Estimates for ideal, clean interfaces

Task: estimate the estimated r2SCAN+rVV10 result for Rh(111)/thortveitite-type Y2Si2O7(110) (remark: this method failed a lab check: a work of adhesion's change between two substrates).
Answer: work of separation 1.14 J/m²

Task: estimate the estimated r2SCAN+rVV10 result for Fm-3m LaMg3(110) on Cmc21 Ge2ON2(110) (remark: this method failed a lab check: work of separation).
Answer: work of separation 2.85 J/m²

Q: What does estimated r2SCAN+rVV10 give for BiFeO3(11-20) (R3c) deposited on ZnAl2O4(110) (Fd-3m)?
A: The work of separation is 3.18 J/m².

Task: estimate the estimated r2SCAN+rVV10 result for TiCoSb(110) (F-43m) deposited on ScNiSb(100) (F-43m).
Answer: work of separation 2.11 J/m²

Q: What does estimated r2SCAN+rVV10 give for TiN(100) (Fm-3m) deposited on TaN(11-20) (P-6m2)?
A: The work of separation is 3.4 J/m².

Q: What does estimated r2SCAN+rVV10 give for P4/mmm MnIr(101) on I4/mmm Pt2Si(101)?
A: The work of separation is 3.26 J/m².

Task: estimate the estimated r2SCAN+rVV10 result for Cmcm TiSi2(001) on Pnma Cr3C(001).
Answer: work of separation 4.68 J/m²

Q: What does estimated r2SCAN+rVV10 give for Re(0001) on ZnGa2O4(001) (spinel structure) (remark: this method failed a lab check: a work of adhesion's change between two substrates)?
A: The work of separation is 1.4 J/m².

Task: estimate the estimated r2SCAN+rVV10 result for Al(110) (Fm-3m) deposited on ThTe(110) (Pm-3m).
Answer: work of separation 1.74 J/m²

Q: What does estimated r2SCAN+rVV10 give for Zr(10-10) (P63/mmc) deposited on K2Se3(110) (Cmc21) (remark: this method failed a lab check: work of separation)?
A: The work of separation is 2.72 J/m².

Q: What does estimated r2SCAN+rVV10 give for Pb(111) (Fm-3m) deposited on InGaN2(100) (Pmc21) [wurtzite (11-20)] (remark: this method failed a lab check: work of separation)?
A: The work of separation is 1.35 J/m².

Q: What does estimated r2SCAN+rVV10 give for Cu(111) (Fm-3m) deposited on Sr2Ge(100) (Pnma) (remark: this method failed a lab check: work of separation)?
A: The work of separation is 1.27 J/m².